Surrogate-model predictions for possibly hypothetical materials:

CuTiF6 (copper(II) hexafluorotitanate) (P-1), calculated at 300 K / ML-r2SCAN+U / isotopically pure lattice thermal conductivity 3.2 W/m·K
(100) LaHfSbO6 surface (P4_2nm), from the bulk band edges / ML-hybrid DFT (HSE06) / E_vac − E_VBM 8.1 eV
(C4H4N2)(C2I2) (P-1), (101) surface / ML-r2SCAN+rVV10 / specific surface energy 0.1 J/m2
GaN/a-Ti0.9Y0.1O1.19N0.51 interface / ML-r2SCAN with hybrid band edges (remark: a learned potential made the glass; this method failed a lab check) / electron barrier height 0.1 eV
(012) Cs2MnSiS4 surface (Fddd) / ML-r2SCAN+rVV10 / specific surface energy 0.3 J/m2
yttrium copper silicide Y2CuSi3 (Imm2), interchange of one Cu atom and one Si atom, charge: 0 / ML-DFT (r2SCAN) / formation energy of a pair of neighbouring anti-site defects 0.6 eV
Ca(111)/TiSi2(111) (C49 structure) / ML-r2SCAN+rVV10 (remark: this method failed a lab check) / work of separation 2.0 J/m2
CsPt(SO4)2 (P-1) / ML-DFT (r2SCAN) / m_h* 7 m₀
stack with Zr oxide between amorphous SiO2 and amorphous HfO2 at a coverage of 3.6×10¹⁴ cations/cm² / ML-DFT (r2SCAN) (remark: a learned potential made the glass; this method failed a lab check; the HfO2 is largely crystalline) / ΔV_th -0.09 V
BiSbSeS3 (C2/m) / ML-r2SCAN+rVV10 / formation energy from the elements -0.3 eV/atom
barium aluminum carbide Ba2AlC (Cmcm) / ML-r2SCAN+rVV10 / predicted E_gap 0.0 eV
La4CaAu (P4/mmm) / ML-DFT (r2SCAN) / bulk modulus B_0 29 GPa
chalcopyrite MgGeAs2(001)/tetragonal BaAl2Te4(100) / ML-r2SCAN+rVV10 (remark: this method failed a lab check) / work of separation 0.5 J/m2
body-centered cubic molybdenum, dilute Sb impurity / ML-DFT (r2SCAN) / dissolution energy from the elemental solute 0.7 eV
non-crystalline Ti0.7Te0.3O2 / ML-hybrid DFT (HSE06) (remark: a learned potential made the glass) / predicted band gap E_g including band-tail states 3.5 eV
VPt2 on a Ga2AsSb(001) substrate / ML-DFT (r2SCAN) / γ_int 0.6 J/m2
HgAlAsSe (R3m) / ML-r2SCAN+rVV10 / predicted E_gap 0.8 eV
Rb11Mg8Bi14 intermetallic (C2/m), (201) slab / ML-DFT (r2SCAN) / specific surface energy 0.3 J/m2
tetragonal InGaSb2(100) [zincblende (110)]/trigonal BaMg2P2(0001) interface / ML-r2SCAN+rVV10 with HSE06 band edges / hole barrier from InGaSb2 into BaMg2P2 0.9 eV
Pt(111) on B-ended AlB2(0001) (aluminium diboride structure) / ML-r2SCAN+rVV10 (remark: this method failed a lab check) / work of separation 4.1 J/m2
1L-WS2 in contact with NiSi2(111) / ML-r2SCAN+rVV10 / unrelaxed separation energy per unit area 0.3 J/m2
(010) CsAgZn2As2S6 surface (I222) / ML-DFT (r2SCAN) / E_vac − E_VBM 5.3 eV
(100) Rb2In2Te3S surface (Fmm2) / ML-r2SCAN+rVV10 / E_vac − E_VBM 5.2 eV
LiGaPO4 (Pnma) / ML-r2SCAN+U / bulk modulus B_0 101 GPa